{"compound": "MgCdTe2", "space_group": "R3m", "system": "F on Te's site, in the growth that favours it most", "method": "ML-r²SCAN+rVV10 with HSE06 band edges", "remark": "further charges may be stable", "defect formation energy at mid-gap [eV]": 1.73}
{"compound": "Al2 As4 Sr3", "space_group": "C2/c", "system": "Se on the As site (Se_{As}), Δμ at the growth limit of lowest defect ΔH_f", "method": "ML-r²SCAN+rVV10 with HSE06 band edges", "remark": "further charges may be stable", "defect formation energy at mid-gap [eV]": 0.89}
{"compound": "Ga1 O4 Sc1 Zn1", "space_group": "Cmcm", "system": "antisite Ga on the Zn sublattice (Ga_{Zn}), Δμ at the growth limit of lowest defect ΔH_f", "method": "ML-r²SCAN with HSE06 band edges", "remark": "further charges may be stable", "defect formation energy at mid-gap [eV]": -0.66}
{"compound": "Cu3Hg2Be2Ga3Te10", "space_group": "C2", "system": "interstitial Cl", "method": "an ML model of the study of a defect (r²SCAN+rVV10, against HSE06's band edges)", "remark": "further charges may be stable", "defect formation energy E_f (E_F at midgap, most favorable chemical potentials) [eV]": 2.34}
{"compound": "ZnInAsSe", "space_group": "R3m", "system": "interstitial V", "method": "an ML model of the study of a defect (r²SCAN+rVV10, against HSE06's band edges)", "remark": "further charges may be stable", "defect formation energy E_f (E_F at midgap, most favorable chemical potentials) [eV]": 1.95}
{"compound": "Ga2O3", "space_group": "P61", "system": "interstitial H, in the growth that favours it most", "method": "ML-r²SCAN with HSE06 band edges", "remark": "further charges may be stable", "defect formation energy at mid-gap [eV]": -0.24}
{"compound": "Sc2O2S", "space_group": "P-3m1", "system": "O vacancy, in the growth that favours it most", "method": "ML-r²SCAN with HSE06 band edges", "remark": "further charges may be stable", "defect formation energy at mid-gap [eV]": 0.02}
{"compound": "Cu1 Ga1 Se1 Te1", "space_group": "Cc", "system": "vacant Se site (Va_{Se}), Δμ at the growth limit of lowest defect ΔH_f", "method": "ML-r²SCAN+rVV10 with HSE06 band edges", "remark": "further charges may be stable", "defect formation energy at mid-gap [eV]": 2.01}
{"compound": "Mg2ZnInCuTe5", "space_group": "P-4m2", "system": "interstitial Cu, in the growth that favours it most", "method": "ML-r²SCAN with HSE06 band edges", "remark": "further charges may be stable", "defect formation energy at mid-gap [eV]": 0.95}
{"compound": "Ca4 Ga6 Mo1 O16", "space_group": "I4̄3m", "system": "F on the O site (F_{O}), Δμ at the growth limit of lowest defect ΔH_f", "method": "ML-r²SCAN with HSE06 band edges", "remark": "further charges may be stable", "defect formation energy at mid-gap [eV]": -0.09}
{"compound": "Cu1 In1 Se2", "space_group": "I4̄2d", "system": "Sn on the In site (Sn_{In}), Δμ at the growth limit of lowest defect ΔH_f", "method": "ML-r²SCAN with HSE06 band edges", "remark": "further charges may be stable", "defect formation energy at mid-gap [eV]": 0.18}
{"compound": "Pb1 S2", "space_group": "I4/mcm", "system": "antisite S on the Pb sublattice (S_{Pb}), Δμ at the growth limit of lowest defect ΔH_f", "method": "ML-r²SCAN+rVV10 with HSE06 band edges", "remark": "further charges may be stable", "defect formation energy at mid-gap [eV]": 0.82}
{"compound": "Ca3(PO4)2", "space_group": "R-3m", "system": "K on Ca's site, in the growth that favours it most", "method": "ML-r²SCAN with HSE06 band edges", "remark": "further charges may be stable", "defect formation energy at mid-gap [eV]": -1.19}
{"compound": "Ga10As6PtS8", "space_group": "R3c", "system": "interstitial As, in the growth that favours it most", "method": "ML-r²SCAN with HSE06 band edges", "remark": "further charges may be stable", "defect formation energy at mid-gap [eV]": 2.11}
{"compound": "Cs5SiAs3", "space_group": "Pnma", "system": "interstitial H", "method": "an ML model of the study of a defect (r²SCAN, against HSE06's band edges)", "remark": "further charges may be stable", "defect formation energy E_f (E_F at midgap, most favorable chemical potentials) [eV]": 0.87}
{"compound": "Au1 La1 Mg1 P2", "space_group": "P3m1", "system": "S on the P site (S_{P}), Δμ at the growth limit of lowest defect ΔH_f", "method": "ML-r²SCAN with HSE06 band edges", "remark": "further charges may be stable", "defect formation energy at mid-gap [eV]": 1.22}
{"compound": "As3 Ga1 Ir1 Sb3 Se12", "space_group": "P4̄2₁m", "system": "Br on the Se site (Br_{Se}), Δμ at the growth limit of lowest defect ΔH_f", "method": "ML-r²SCAN with HSE06 band edges", "remark": "further charges may be stable", "defect formation energy at mid-gap [eV]": 0.84}
{"compound": "S1 Sn1", "space_group": "P2/m", "system": "Pb on the Sn site (Pb_{Sn})", "method": "an ML model of the study of a defect (r²SCAN+rVV10, against HSE06's band edges)", "remark": "further charges may be stable", "defect formation energy E_f (E_F at midgap, most favorable chemical potentials) [eV]": 0.13}
{"compound": "Ca2BiO2(AsO4)", "space_group": "Cmc21", "system": "Tl on Ca's site, in the growth that favours it most", "method": "ML-r²SCAN with HSE06 band edges", "remark": "further charges may be stable", "defect formation energy at mid-gap [eV]": 0.47}
{"compound": "YNiSb", "space_group": "F-43m", "system": "Te on Sb's site, in the growth that favours it most", "method": "ML-r²SCAN with HSE06 band edges", "remark": "further charges may be stable", "defect formation energy at mid-gap [eV]": 0.31}
{"compound": "Be1 Cd7 Mg14 P16", "space_group": "I4̄2d", "system": "Ho on the Mg site (Ho_{Mg})", "method": "an ML model of the study of a defect (r²SCAN, against HSE06's band edges)", "remark": "further charges may be stable", "defect formation energy E_f (E_F at midgap, most favorable chemical potentials) [eV]": 0.94}
{"compound": "O3 Sr1 Zr1", "space_group": "R3̄", "system": "native O interstitial (Oᵢ), Δμ at the growth limit of lowest defect ΔH_f", "method": "ML-r²SCAN with HSE06 band edges", "remark": "further charges may be stable", "defect formation energy at mid-gap [eV]": 1.23}
{"compound": "Pb2 Se5", "space_group": "P1", "system": "H in an interstitial position (Hᵢ)", "method": "an ML model of the study of a defect (r²SCAN+rVV10, against HSE06's band edges)", "remark": "further charges may be stable", "defect formation energy E_f (E_F at midgap, most favorable chemical potentials) [eV]": 0.69}
{"compound": "Al2 In1 P3", "space_group": "Cc", "system": "H in an interstitial position (Hᵢ)", "method": "an ML model of the study of a defect (r²SCAN, against HSE06's band edges)", "remark": "further charges may be stable", "defect formation energy E_f (E_F at midgap, most favorable chemical potentials) [eV]": 1.91}
{"compound": "As1 Bi3 Te3", "space_group": "Cm", "system": "O on the Te site (O_{Te}), Δμ at the growth limit of lowest defect ΔH_f", "method": "ML-r²SCAN+rVV10 with HSE06 band edges", "remark": "further charges may be stable", "defect formation energy at mid-gap [eV]": 1.26}
{"compound": "SrNd2Ga2O7", "space_group": "Cc", "system": "Mg on Ga's site, in the growth that favours it most", "method": "ML-r²SCAN with HSE06 band edges", "remark": "further charges may be stable", "defect formation energy at mid-gap [eV]": -0.25}
{"compound": "Mg1 P2 Sn1", "space_group": "I4̄2d", "system": "native P interstitial (Pᵢ), Δμ at the growth limit of lowest defect ΔH_f", "method": "ML-r²SCAN+rVV10 with HSE06 band edges", "remark": "further charges may be stable", "defect formation energy at mid-gap [eV]": 2.51}
{"compound": "Al1 Fe1 Se5 Sr2", "space_group": "Cmc2₁", "system": "Zr on the Se site (Zr_{Se}), Δμ at the growth limit of lowest defect ΔH_f", "method": "ML-r²SCAN+rVV10 with HSE06 band edges", "remark": "further charges may be stable", "defect formation energy at mid-gap [eV]": 3.61}
{"compound": "Ba2LaPO6", "space_group": "R-3", "system": "La on Ba's site, in the growth that favours it most", "method": "ML-r²SCAN with HSE06 band edges", "remark": "further charges may be stable", "defect formation energy at mid-gap [eV]": 0.00}
{"compound": "Mg2Cd3Se5", "space_group": "I-4m2", "system": "F on Se's site, in the growth that favours it most", "method": "ML-r²SCAN+rVV10 with HSE06 band edges", "remark": "further charges may be stable", "defect formation energy at mid-gap [eV]": 1.20}
{"compound": "B4 C1 N3 Rb1", "space_group": "P6̄2m", "system": "Bi on the N site (Bi_{N}), Δμ at the growth limit of lowest defect ΔH_f", "method": "ML-r²SCAN with HSE06 band edges", "remark": "further charges may be stable", "defect formation energy at mid-gap [eV]": 4.75}
{"compound": "AgK2Sc2BaO6", "space_group": "C2/m", "system": "Ag vacancy", "method": "an ML model of the study of a defect (r²SCAN, against HSE06's band edges)", "remark": "further charges may be stable", "defect formation energy E_f (E_F at midgap, most favorable chemical potentials) [eV]": 0.73}